These calculated values have been blurred a little, so none is exact

crystal  symmetry  system  functional  remark  result
wurtzite aluminum nitride  P6₃mc  hafnium–vacancy defect pair (HfAl–VN)  approximate HSE06  -  pairing energy for Hf(Al)[+1] + V(N)[+2] -> (Hf(Al)–V(N))[+3] (positive means attraction) -0.84 eV
c-boron nitride  -  magnesium–silicon defect pair (MgB–SiB)  approximate HSE06  -  pairing energy for Fermi level in the middle of the gap (positive means attraction) 0.66 eV
zirconium silicate  I4₁/amd  fluorine–phosphorus defect pair (FO–PSi)  approximate HSE06  -  pairing energy for Fermi level in the middle of the gap (positive means attraction) -1.39 eV
2H-tungsten disulfide  -  carbon–niobium defect pair (CS–NbW)  approximate HSE06  -  pairing energy for neutral pair from neutral constituents (positive means attraction) -0.27 eV
monoclinic zirconia  -  calcium–magnesium defect pair (CaZr–MgZr)  approximate HSE06  the host may rearrange around Ca_Zr–Mg_Zr(0); the host may rearrange around Ca_Zr(0); the host may rearrange around Mg_Zr(+2)  pairing energy for Fermi level at the host's own trapped hole's level (positive means attraction) 0.17 eV
diamond cubic silicon  -  aluminum–gold defect pair (AlSi–AuSi)  approximate HSE06  -  pairing energy for Al(Si)[−1] + Au(Si)[0] -> (Al(Si)–Au(Si))[−1] (positive means attraction) 0.56 eV
zinc-blende GaAs  F-43m  Ga on As's site next to a vacancy of As  approximate HSE06  Ga_As–v_As can rearrange into a lower defect; v_As can rearrange into a lower defect  pairing energy for neutral pair from neutral constituents (positive means attraction) 1.21 eV
tetragonal SrTiO3  I4/mcm  Mg on Ti's site next to interstitial H  approximate HSE06  sensitive to the host's soft mode; the perfect host can distort, which the reference lacks  pairing energy for Fermi level at the conduction band minimum (positive means attraction) 0.22 eV
alpha-gallium nitride  -  silicon–tin defect pair (SiGa–SnGa)  approximate HSE06  -  pairing energy for neutral pair from neutral constituents (positive means attraction) -1.09 eV
cubic diamond (carbon)  -  arsenic–sulfur defect pair (AsC–SC)  approximate HSE06  As_C–S_C(+3) may not be converged  pairing energy for Fermi level at the valence band maximum (positive means attraction) -3.31 eV
magnesium oxide  Fm3̄m  scandium–vacancy defect pair (ScMg–VO)  approximate HSE06  -  pairing energy for Sc(Mg)[+1] + V(O)[+2] -> (Sc(Mg)–V(O))[+3] (positive means attraction) -1.27 eV
rhombohedral LaAlO3  R-3c  N on O's site next to Sr on La's site  approximate HSE06  the host may rearrange around N_O–Sr_La(+1); the host may rearrange around N_O(+2)  pairing energy for N(O)[+2] + Sr(La)[−1] -> (N(O)–Sr(La))[+1] (positive means attraction) 0.41 eV
monoclinic HfO2  P21/c  Lu on Hf's site next to N on O's site  approximate HSE06  -  pairing energy for Fermi level at the conduction band minimum (positive means attraction) -0.33 eV
rutile tin dioxide  -  nitrogen–antimony defect pair (NO–SbSn)  approximate HSE06  -  pairing energy for neutral pair from neutral constituents (positive means attraction) 1.33 eV
beta-Si3N4  P63/m  B on Si's site next to interstitial O  approximate HSE06  the host may rearrange around B_Si–O_i(-3); B_Si–O_i can rearrange into a lower defect; the host may rearrange around O_i(-2)  pairing energy for Fermi level at the conduction band minimum (positive means attraction) -0.52 eV
corundum (alumina)  -  magnesium–zinc defect pair (MgAl–ZnAl)  approximate HSE06  -  pairing energy for Mg(Al)[0] + Zn(Al)[0] -> (Mg(Al)–Zn(Al))[0] (positive means attraction) 0.29 eV
InGaZnO4  P2/m  Sn on In's site next to Zn on Ga's site, an ordered alloy  approximate HSE06  -  pairing energy for Sn(In)[+1] + Zn(Ga)[−1] -> (Sn(In)–Zn(Ga))[0] (positive means attraction) 0.4 eV
molybdenite (molybdenum disulfide)  P6₃/mmc  oxygen–rhenium defect pair (OS–ReMo)  approximate HSE06  the donor level of Re_Mo is probably too deep  pairing energy for O(S)[0] + Re(Mo)[0] -> (O(S)–Re(Mo))[0] (positive means attraction) -0.14 eV
β-gallium oxide  -  sulfur–sulfur defect pair (SO–SO)  approximate HSE06  -  pairing energy for S(O)[0] + S(O)[+2] -> (S(O)–S(O))[+2] (positive means attraction) 0.95 eV
alpha-quartz SiO2  P3221  F on O's site next to N on O's site  approximate HSE06  F_O–N_O(+1) has rearranged away from the named sites  pairing energy for Fermi level at the valence band maximum (positive means attraction) -0.47 eV
wurtzite zinc oxide  -  gallium–vacancy defect pair (GaZn–VO)  approximate HSE06  -  pairing energy for Ga(Zn)[+1] + V(O)[+2] -> (Ga(Zn)–V(O))[+3] (positive means attraction) -0.88 eV
diamond-cubic germanium  -  indium–indium defect pair (InGe–InGe)  approximate HSE06  -  pairing energy for In(Ge)[−1] + In(Ge)[−1] -> (In(Ge)–In(Ge))[−2] (positive means attraction) -0.86 eV
4H-silicon carbide  -  arsenic–oxygen defect pair (AsSi–OC)  approximate HSE06  -  pairing energy for Fermi level at the conduction band minimum (positive means attraction) 2.06 eV
HfSiO4  I41/amd  Al on Si's site next to Y on Hf's site  approximate HSE06  -  pairing energy for neutral pair from neutral constituents (positive means attraction) 0.42 eV
zinc-blende SiGe  -  antimony–fluorine defect pair (Sb(Si)–Fᵢ), ordered alloy structure  approximate HSE06  F_i can rearrange into a lower defect  pairing energy for Fermi level at the conduction band minimum (positive means attraction) 0.5 eV
disilicon dinitride oxide  Cmc2₁  phosphorus–phosphorus defect pair (PSi–PSi)  approximate HSE06  -  pairing energy for P(Si)[−1] + P(Si)[−1] -> (P(Si)–P(Si))[−2] (positive means attraction) 0.35 eV
anatase TiO2  I41/amd  Mg on Ti's site next to Nb on Ti's site  approximate HSE06  the host may rearrange around Mg_Ti–Nb_Ti(+2); the host may rearrange around Mg_Ti(+2)  pairing energy for Fermi level at the host's own trapped hole's level (positive means attraction) -0.47 eV
hexagonal La2O3  P-3m1  Y on La's site next to a vacancy of La  approximate HSE06  the host may rearrange around Y_La–v_La(0); the host may rearrange around v_La(0)  pairing energy for Y(La)[0] + V(La)[0] -> (Y(La)–V(La))[0] (positive means attraction) 0.51 eV
c-indium oxide  -  fluorine–fluorine defect pair (F(O)–Fᵢ)  approximate HSE06  F_i can rearrange into a lower defect  pairing energy for neutral pair from neutral constituents (positive means attraction) 2.37 eV
cubic zinc selenide  -  aluminum–vacancy defect pair (AlZn–VSe)  approximate HSE06  the host may rearrange around Al_Zn–v_Se(-1)  pairing energy for Al(Zn)[+1] + V(Se)[0] + 2 e⁻ -> (Al(Zn)–V(Se))[−1] (positive means attraction) 0.73 eV
zinc-blende cadmium telluride  -  arsenic–hydrogen defect pair (As(Te)–Hᵢ)  approximate HSE06  -  pairing energy for neutral pair from neutral constituents (positive means attraction) 2.29 eV